IrCr2FeO8 in Cmmm, Ir_Fe–Fe_Ir double antisite, charge: 0 / ML-r²SCAN+U / energy cost of swapping two nearby atoms 0.10 eV
Pd5SnAl3Y4 in P-3m1, Al_Pd–Pd_Al double antisite, charge: 0 / ML-r2SCAN / energy cost of swapping two nearby atoms 0.84 eV
Mn2Sn in P63/mmc, Sn and Mn on each other's sites, charge: 0 / ML-r2SCAN / energy cost of swapping two nearby atoms 1.08 eV
Sm3Ba3NaSi6O20 in Ama2, Na_Sm–Sm_Na double antisite, charge: 0 / ML-r2SCAN / energy cost of swapping two nearby atoms 1.02 eV
Mg3HgSe4 in P-43m, Mg_Hg–Hg_Mg double antisite, charge: 0 / ML-r2SCAN / energy cost of swapping two nearby atoms -0.01 eV
Hf6Zr21C3N26 in Fm-3m, Zr and C on each other's sites, charge: 0 / ML-r2SCAN / energy cost of swapping two nearby atoms 8.10 eV
Ga3CoYGe in I4/mmm, Co_Ga–Ga_Co double antisite, charge: 0 / ML-r2SCAN / energy cost of swapping two nearby atoms 1.32 eV
Zn2Ag5Sr4 in P2/m, Sr_Ag–Ag_Sr double antisite, charge: 0 / ML-r2SCAN / energy cost of swapping two nearby atoms 1.43 eV
GeO2 in I-42d, O_Ge–Ge_O double antisite, charge: 0 / ML-r2SCAN / energy cost of swapping two nearby atoms 10.77 eV
Ag5Zn3TeNO7 in P1, N_O–O_N double antisite, charge: 0 / ML-r2SCAN / energy cost of swapping two nearby atoms 2.87 eV
Al2Ni6Sc3 in Im-3m, Al_Ni–Ni_Al double antisite, charge: 0 / ML-r2SCAN / energy cost of swapping two nearby atoms 1.08 eV
PdSrSb2 in Cmcm, Pd_Sr–Sr_Pd double antisite, charge: 0 / ML-r2SCAN / energy cost of swapping two nearby atoms 2.65 eV
MnFe3O13P3 in P21/m, Mn_Fe–Fe_Mn double antisite, charge: 0 / ML-r²SCAN+U / energy cost of swapping two nearby atoms 0.59 eV
CoMgBO4 in Pnma, Mg_B–B_Mg double antisite, charge: 0 / ML-r²SCAN+U / energy cost of swapping two nearby atoms 3.47 eV
LaPd2Ga2 in P4/mmm, Ga and Pd on each other's sites, charge: 0 / ML-r2SCAN / energy cost of swapping two nearby atoms 0.65 eV
Pr$_{2}$CuSe$_{4}$O$_{12}$ in P2$_{1}$/c, monoclinic, single Cu ↔ Pr site swap, charge: 0 / ML-r2SCAN / energy cost of swapping two nearby atoms 2.70 eV
C4H6N6O5 in P21, C_N–N_C double antisite, charge: 0 / ML-r2SCAN / energy cost of swapping two nearby atoms 0.65 eV
Bi4Ca4Te3Se3O4 in P2/m, Bi_Ca–Ca_Bi double antisite, charge: 0 / ML-r²SCAN+rVV10 / energy cost of swapping two nearby atoms 0.24 eV
Ba3AsN in P63/mmc, Ba_As–As_Ba double antisite, charge: 0 / ML-r²SCAN+rVV10 / energy cost of swapping two nearby atoms 6.18 eV
Mn3FeGe2 in Ibam, Fe and Mn on each other's sites, charge: 0 / ML-r2SCAN / energy cost of swapping two nearby atoms 0.34 eV
MnGe in P213, Mn and Ge on each other's sites, charge: 0 / ML-r2SCAN / energy cost of swapping two nearby atoms 1.77 eV
SbOS in I4/mmm, O and S on each other's sites, charge: 0 / ML-r2SCAN / energy cost of swapping two nearby atoms 2.00 eV
InZn2AgTe4 in I-42m, Ag_Zn–Zn_Ag double antisite, charge: 0 / ML-r²SCAN+rVV10 / energy cost of swapping two nearby atoms 0.15 eV
Tl2Cu4Si5Pd2 in P213, Pd_Si–Si_Pd double antisite, charge: 0 / ML-r2SCAN / energy cost of swapping two nearby atoms 0.67 eV
beta-MnTe2O5, Mn_Te–Te_Mn double antisite, charge: 0 / ML-r²SCAN+U / energy cost of swapping two nearby atoms 1.84 eV
Sr2RuO4 in Pbca, Sr and Ru on each other's sites, charge: 0 / ML-r2SCAN / energy cost of swapping two nearby atoms 4.04 eV
Ba2Mo2O5HF7 in P-1, F_H–H_F double antisite, charge: 0 / ML-r2SCAN / energy cost of swapping two nearby atoms 2.33 eV
HfVO4 in P-3m1, paired V-on-Hf and Hf-on-V antisites, charge: 0 / ML-r2SCAN / energy cost of swapping two nearby atoms 1.39 eV
Zr15CrO32 in P1, Zr_Cr–Cr_Zr double antisite, charge: 0 / ML-r2SCAN / energy cost of swapping two nearby atoms 0.46 eV
Hf2CPo in P63/mmc, Hf and Po on each other's sites, charge: 0 / ML-r2SCAN / energy cost of swapping two nearby atoms 5.37 eV
ZnCoTiSb2 in C2/m, Zn_Sb–Sb_Zn double antisite, charge: 0 / ML-r2SCAN / energy cost of swapping two nearby atoms 1.40 eV
MnRh6Pd in P4/mmm, Mn and Rh on each other's sites, charge: 0 / ML-r2SCAN / energy cost of swapping two nearby atoms -0.02 eV